ML estimates for materials that may not exist (not calculations)

ML-r2SCAN meta-GGA predicts that Ag₇V₈O₂₄ (space group P1, #1) has a hydrostatic bulk modulus of 58 GPa.

ML-r2SCAN meta-GGA gives La₂CuTe₄ (space group P2₁/m, #11) a hydrostatic bulk modulus of 51 GPa.

ML-r2SCAN meta-GGA gives Sn₂FeIn₄ (space group I4/mmm, #139) a hydrostatic bulk modulus of 56 GPa.

ML-r2SCAN meta-GGA gives La₃Ni₂Ge₄ (space group C2/m, #12) a hydrostatic bulk modulus of 86 GPa.

ML-r2SCAN meta-GGA gives Ba₄GeP (space group I4₁/amd, #141) a hydrostatic bulk modulus of 27 GPa.

ML-r2SCAN meta-GGA gives Y₃Ag₂Ga₄ (space group C2/m, #12) a hydrostatic bulk modulus of 79 GPa.

ML-r2SCAN meta-GGA predicts that TiRe₂O₆ (space group P3̄1m, #162) has a hydrostatic bulk modulus of 269 GPa.

ML-r2SCAN+rVV10 gives Al₄SnSe₇ (space group Pc, #7) a hydrostatic bulk modulus of 30 GPa.